Estimated by a model fitted to DFT

Q: What does ML-estimated r2SCAN+rVV10 give for the MoO2 (010) [P21/c]/ZnSnF6 (11-20) [R-3] interface (remark: this method failed a lab check: work of separation)?
A: The ideal work of separation (W_sep) is 1.13 J m-2.

Task: estimate the ML-estimated r2SCAN+rVV10 result for the SrHCl (001) [P4/nmm]/LaYO3 (001) [Pnma] interface.
Answer: ideal work of separation (W_sep) 0.61 J m-2

Q: What does ML-estimated r2SCAN+rVV10 give for Fm-3m ZrB12(100) on P63/mmc Ru(0001)?
A: The ideal work of separation (W_sep) is 4.71 J m-2.

Task: estimate the ML-estimated r2SCAN+rVV10 result for Pa-3 PtP2(100) on Pm-3m BaSnO3(100).
Answer: ideal work of separation (W_sep) 2.28 J m-2

Task: estimate the ML-estimated r2SCAN+rVV10 result for the ScS (100) [Fm-3m]/SrO2 (001) [I4/mmm] interface (remark: this method failed a lab check: work of separation).
Answer: ideal work of separation (W_sep) 4.42 J m-2

Q: What does ML-estimated r2SCAN+rVV10 give for the MgO2H2 (0001) [P-3m1]/ZrS2 (0001) [P-3m1] interface?
A: The ideal work of separation (W_sep) is 0.3 J m-2.

Task: estimate the ML-estimated r2SCAN+rVV10 result for the Ge2As2Te5 (0001) [P-3m1]/GaS (0001) [P63/mmc] interface.
Answer: ideal work of separation (W_sep) 0.22 J m-2

Task: estimate the ML-estimated r2SCAN+rVV10 result for the NaMgF3 (010) [Pnma]/ZnGeN2 (010) [Pna21] interface.
Answer: ideal work of separation (W_sep) 1.43 J m-2

Task: estimate the ML-estimated r2SCAN+rVV10 result for the HfSi (210) [Pnma]/Ni (110) [Fm-3m] interface.
Answer: ideal work of separation (W_sep) 4.07 J m-2

Q: What does ML-estimated r2SCAN+rVV10 give for Pbcn W2C(111) on Pnma NiSi(011)?
A: The ideal work of separation (W_sep) is 3.91 J m-2.

Q: What does ML-estimated r2SCAN+rVV10 give for P4/nmm InBi(001) on Pnma Ca2Si(001) (remark: this method failed a lab check: work of separation)?
A: The ideal work of separation (W_sep) is 0.94 J m-2.

Q: What does ML-estimated r2SCAN+rVV10 give for the CoB (110) [Pnma]/AlF3 (11-20) [R-3c] interface (remark: this method failed a lab check: work of separation)?
A: The ideal work of separation (W_sep) is 0.65 J m-2.